Learned estimates of DFT results for real and hypothetical materials (not calculations).

monoclinic La2MnNSn (P2_1/m) by ML-DFT (r2SCAN) => daylight through a 10 nm film 34.0 %
Sr3Li6LaCu4Hg2 (P4mm) by ML-DFT (r2SCAN) => daylight through a 10 nm film 48.1 %
cubic BiCu (Im-3m) by ML-r²SCAN+rVV10 => daylight through a 10 nm film 21.0 %
trigonal COs6V2 (P-3m1) by ML-DFT (r2SCAN) => daylight through a 10 nm film 9.2 %
hexagonal Al6BaLa2 (P6/mmm) by ML-DFT (r2SCAN) => daylight through a 10 nm film 27.7 %
monoclinic LaPdSc3 (P2_1/m) by ML-DFT (r2SCAN) => daylight through a 10 nm film 26.8 %
tetragonal Hf14In7NP7Ti11 (I-42m) by ML-DFT (r2SCAN) => daylight through a 10 nm film 23.0 %
MgWRh2 (I4/mmm) by ML-DFT (r2SCAN) => daylight through a 10 nm film 15.1 %
tetragonal Al4Au4La (P4_2/nmc) by ML-DFT (r2SCAN) => daylight through a 10 nm film 22.4 %
monoclinic B2NiPt2 (Cc) by ML-DFT (r2SCAN) => daylight through a 10 nm film 23.8 %
tetragonal AlMg4Sr5 (P4/mmm) by ML-DFT (r2SCAN) => daylight through a 10 nm film 35.3 %
orthorhombic Mo5Nb (Cmmm) by ML-DFT (r2SCAN) => daylight through a 10 nm film 14.5 %
orthorhombic AlMgNd (Pnma) by ML-DFT (r2SCAN) => daylight through a 10 nm film 20.7 %
tetragonal AlCoNi2 (I4/mmm) by ML-DFT (r2SCAN) => daylight through a 10 nm film 21.8 %
tetragonal As3MgNi4Y3Zn3Zr (P-4m2) by ML-DFT (r2SCAN) => daylight through a 10 nm film 27.7 %
Pt3AgB (Imm2) by ML-DFT (r2SCAN) => daylight through a 10 nm film 28.7 %
rhombohedral CoCrLa2 (R3m) by ML-r²SCAN+rVV10 => daylight through a 10 nm film 20.9 %
Ag3BiSbO7 (I4/mmm) by ML-DFT (r2SCAN) => daylight through a 10 nm film 76.0 %
tetragonal Hf5Os4Rh (P4/mmm) by ML-DFT (r2SCAN) => daylight through a 10 nm film 24.8 %
tetragonal MgP4Pt4 (P4_2/n) by ML-DFT (r2SCAN) => daylight through a 10 nm film 26.6 %
Mn2AuSn4 (R-3m) by ML-DFT (r2SCAN) => daylight through a 10 nm film 17.8 %
Si2RhAu3Ga4 (P-4m2) by ML-DFT (r2SCAN) => daylight through a 10 nm film 23.1 %
monoclinic Ag2Ca2Co (C2/c) by ML-DFT (r2SCAN) => daylight through a 10 nm film 32.3 %
tetragonal AlAuGaNiTh (P4/nmm) by ML-DFT (r2SCAN) => daylight through a 10 nm film 28.0 %